ML estimates for possibly hypothetical materials (not first-principles results)

Crystal  Space group  Case  Theory  Result
Hf2OsZn  #123  -  ML-r2SCAN  magnon bandwidth 329 meV
Al10H11CrNO8  #4  -  ML-r²SCAN+rVV10  estimated volume deformation potential of the minimum direct band gap 0.6 eV
CsGdMnO3  #63  -  ML-r²SCAN+U  shear wave velocity 2.2 km s⁻¹
sodium zinc arsenate  #82  -  ML-r2SCAN  energy of formation including the spin-orbit interaction -1.7 eV/atom
YFRu2  P4/mmm  -  ML-r2SCAN  reflectance at a wavelength of 633 nm 59 %
zinc antimony nitride  #36  -  ML-r2SCAN  highest long-wavelength LO phonon frequency ω_LO 738 cm⁻¹
AcAgOSe  R-3m  -  ML-r²SCAN with spin–orbit coupling  SOC-induced valence-band spin splitting 0.0 meV
Ta2Fe3AlSb  R3m  at 300 K  ML-r2SCAN  90% quantile of the κ_L-weighted phonon frequency distribution 157 cm⁻¹
Sr2La2NiTe2O12  R-3  -  ML-r²SCAN+U shifted to the HSE06 gap  ideal solar cell efficiency for a 0.5 μm thick absorber with direct absorption only 0 %
bcc Cr(100) on top of rhombohedral MgPSe3(0001)  -  -  ML-r²SCAN+rVV10  minimum interfacial distance 2.4 Å
Ca3Ag2Bi3  #63  -  ML-r²SCAN+rVV10  solar absorptance α_s (opaque) 55 %
Sr3VGe2O8  #164  -  ML-r²SCAN+U shifted to the HSE06 gap  refractive index n in the crystallographic c direction at λ = 589 nm 1.9
VCrIr2  #25  -  ML-r2SCAN  maximum sphere-projected spin moment 2.6 μ_B
LaMgNi  #51  -  ML-r2SCAN  bulk modulus of elasticity 50 GPa
La3Mg2Hf3  #193  -  ML-r2SCAN  worst-axis resistivity scaling figure of merit ρ_0 × λ 36 ×10⁻¹⁶ Ω m²
Rh3Cu2Zn9  #71  -  ML-r2SCAN  CIE 1976 lightness 81